Rough figures, taken from calculations and perturbed at random.

The predicted valence band lineup (InAs measured from In0.8125Al0.1875As) for the junction between InAs and Al0.1875In0.8125As grown on InAs(110), using approximate HSE06 + spin-orbit coupling, is about 0.04 eV.
Modelling InP/In0.4375Al0.5625As0.625P0.375 on InP(001) with approximate HSE06 + spin-orbit coupling, one finds that the valence band lineup (InP measured from In0.4375Al0.5625As0.625P0.375) is 0.17 eV.
The approximate HSE06 + spin-orbit coupling value of the valence band lineup (GaAs0.875P0.125 measured from Al0.5Ga0.5P0.625Sb0.375) for the junction between GaP0.125As0.875 and Al0.5Ga0.5P0.625Sb0.375 grown on AlAs0.6875P0.3125(110) is -0.07 eV.
The approximate HSE06 + spin-orbit coupling number for the valence band lineup (GaAs0.125P0.875 measured from GaP) of the junction between GaP0.875As0.125 and GaP grown on GaP(110) is about 0.1 eV.
For the valence band lineup (InAs0.1875P0.8125 measured from In0.8125Ga0.1875As0.3125P0.6875) of the junction between InP0.8125As0.1875 and In0.8125Ga0.1875As0.3125P0.6875 grown on InP(001), approximate HSE06 + spin-orbit coupling yields 0.02 eV.
The valence band lineup (MgS0.625Se0.375 measured from CdS0.6875Te0.3125) for the junction between MgSe0.375S0.625 and CdTe0.3125S0.6875 grown on InP(001), according to approximate HSE06 + spin-orbit coupling, is -1.33 eV.
Result for the junction between In0.5625Al0.4375As0.375P0.625 and In0.5625Ga0.4375As0.3125P0.6875 grown on GaAs(001), approximate HSE06 + spin-orbit coupling level, valence band lineup (In0.5625Al0.4375As0.375P0.625 measured from In0.5625Ga0.4375As0.3125P0.6875): about -0.05 eV.
For GaN/In0.1875Al0.0625Ga0.75N on ZnO(0001) (remark: this method failed a lab check: barrier for holes), approximate HSE06 + spin-orbit coupling gives the valence band lineup (GaN measured from In0.1875Al0.0625Ga0.75N) as about -0.1 eV.
Here the valence band lineup (β-Al1.25In0.5Ga0.25O3 measured from β-Al0.75Ga1.25O3) for β-Al1.25In0.5Ga0.25O3/β-Al0.75Ga1.25O3 on β-Al0.75Ga1.25O3(001) (remark: this method failed a lab check: barrier for holes) is given by approximate dielectric-dependent hybrid + spin-orbit coupling as about 0.1 eV.
Entry for the junction between In0.25Al0.0625Ga0.6875Sb and In0.6875Al0.3125As0.5Sb0.5 grown on GaSb(001): approximate HSE06 + spin-orbit coupling valence band lineup (In0.25Al0.0625Ga0.6875Sb measured from In0.6875Al0.3125As0.5Sb0.5) = 0.30 eV.
Modelling the junction between GaAs and Ga0.125Al0.875As grown on GaAs(110) with approximate HSE06 + spin-orbit coupling, one finds that the valence band lineup (GaAs measured from Al0.875Ga0.125As) is 0.63 eV.
Approximate HSE06 + spin-orbit coupling puts the valence band lineup (AlP0.8125Sb0.1875 measured from Al0.875Ga0.125As) for the junction between AlSb0.1875P0.8125 and Ga0.125Al0.875As grown on GaAs(001) at -0.05 eV.
For reference, the approximate HSE06 + spin-orbit coupling valence band lineup (In0.125Al0.875N measured from Al0.5625Ga0.4375N) for In0.125Al0.875N/Al0.5625Ga0.4375N on GaN(0001) (remark: this method failed a lab check: barrier for holes) is -0.20 eV.
Our approximate HSE06 + spin-orbit coupling estimate of the valence band lineup (AlAs0.4375P0.5625 measured from GaAs) for the junction between AlP0.5625As0.4375 and GaAs grown on GaAs(001) is about -0.80 eV.
The short answer is that the approximate HSE06 + spin-orbit coupling valence band lineup (Cd0.625Mg0.375Te measured from CdSe0.25Te0.75) for the junction between Mg0.375Cd0.625Te and CdTe0.75Se0.25 grown on CdTe(001) is about -0.24 eV.
Going by approximate HSE06 + spin-orbit coupling, the valence band lineup (GaAs0.25Sb0.75 measured from In0.25Al0.25Ga0.5As) for the junction between GaSb0.75As0.25 and In0.25Al0.25Ga0.5As grown on InP(001) should be 0.8 eV.
